formula & space group & system & method & remark & result \\
\hline
Hf5Ga3C & P63/mcm & (10-10) surface & ML-r2SCAN & - & work function 4.6 eV \\
SbHgO2Cl & P2_1/m & - & ML-r2SCAN+D4 & - & formation energy -1.0 eV/atom \\
Sr2P2S6 & P21/c & (011) surface, from the bulk band edges & ML-HSE06 & - & ionization energy 6.4 eV \\
CrMg3N4 & Pmn2_1 & - & ML-r2SCANh & without LO-TO splitting & highest zone-center phonon frequency 899 cm-1 \\
Zn3Pd2Ni & P4/mmm & - & ML-HSE06 & - & estimated band gap 0.0 eV \\
Au2GaBO4 & Pm & O migration by the vacancy mechanism, charge: -2, path: the easiest & ML-r2SCAN+U on a learned potential's paths & - & migration barrier 1.6 eV \\
crystalline WZrC2 in contact with amorphous HfO2 & - & - & ML-r2SCAN & a learned potential made the glass & unrelaxed work of separation 1.9 J/m² \\
PtZr4As6O24 & R-3 & - & ML-r2SCAN+U and HSE06 & - & static dielectric constant 10 \\
PtCeSr2O6 & P2_1/c & temp. 300 K & ML-r2SCAN+U & - & isotopically pure lattice thermal conductivity 4 W/(m K) \\
Ti6BaO13 & P-1 & - & ML-r2SCAN & - & electronic permittivity 5.6 \\
stack of two GaOCl monolayers & - & - & ML-r2SCAN+rVV10 & this method failed a lab check & work of separation 0.21 J/m² \\
TaPt2PbSO & F-43m & - & ML-r2SCAN & - & shear modulus 28 GPa \\
PdSrZnF6 & Aea2 & temp. 300 K & ML-r2SCAN & - & isotopically pure lattice thermal conductivity 2.1 W/(m K) \\
Pm-3n W(110) on P63mc CdS(10-10) & - & - & ML-r2SCAN+rVV10 with HSE06 band edges & this method failed a lab check & electron barrier 0.2 eV \\
Nb2AlC on In2AsP(001) & - & - & ML-r2SCAN & - & interface energy 0.2 J/m² \\
amorphous tantalum silicon yttrium oxide (Ta0.44Si0.31Y0.25O2.095) & - & - & ML-r2SCAN & a learned potential made the glass & formation energy -3.1 eV/atom \\
natrolite (Na2Al2Si3O10·2H2O) & - & - & ML-HSE06 & - & electronic permittivity 2.2 \\
Ba0.5Pb0.5ZrO3/LaAlO3 heterojunction on a (001) PbTiO3 substrate & - & - & an ML model of a dielectric-dependent hybrid + SOC & this method failed a lab check & electron barrier from the first layer into the second 0.8 eV \\
LaTe on O-terminated diamond(110) & - & - & ML-r2SCAN with HSE06 band edges & this method failed a lab check & electron barrier 3.2 eV \\
Al3Sc(111) on Nb2O5(111) (B-type pentoxide structure) & - & - & ML-r2SCAN+rVV10 with HSE06 band edges & - & electron barrier 0.3 eV \\
Ni2PtRh3Sb2 & Pm & - & ML-r2SCAN+rVV10 & - & estimated band gap 0.0 eV \\
SnAg2EuS4 & I222 & (010) surface & ML-r2SCAN & - & surface energy 0.3 J/m2 \\
FrBF4 & Pnma & interstitial F & ML-r2SCAN with HSE06 band edges & further charges may be stable & transition level above valence band (+1/0) 0.9 eV \\
In2CaAs2 & R-3m & Ca and In on each other's sites, charge: 0 & ML-r2SCAN & - & energy to exchange two nearby atoms 1.8 eV \\
La4SiAs2S & P2/m & As and Si on each other's sites, charge: 0 & ML-r2SCAN+rVV10 & - & energy to exchange two nearby atoms -0.1 eV \\
Zn(0001) on YTaO4(010) (M′-fergusonite structure) & - & - & ML-r2SCAN+rVV10 with HSE06 band edges & - & electron barrier 1.0 eV \\
Nb4O3N & Pm-3n & - & ML-HSE06 & - & estimated band gap 0.0 eV \\
In0.5Ga0.5P/Al0.5Ga0.5As0.0625P0.9375 on AlAs0.4375P0.5625(001) & - & - & ML-HSE06 + SOC & this method failed a lab check & electron barrier from the first layer into the second -0.3 eV \\
hafnium in silver at 400 K & - & - & ML-r2SCAN & - & free energy of segregation to grain boundaries -0.1 eV \\
NbVO5 & C2/c & neutral missing O atom, O-rich conditions & ML-r2SCAN & - & formation energy 3.7 eV \\
Lu4Te5 & P63/mmc & - & ML-r2SCAN & - & estimated band gap 0.0 eV \\
cubic Cu3NbS4 (110)/orthorhombic ScAlN2 (110) [wurtzite (10-10)] interface, coincidence cell 2 & - & - & ML-r2SCAN+rVV10 with HSE06 band edges & - & valence offset (film less substrate) 0.3 eV \\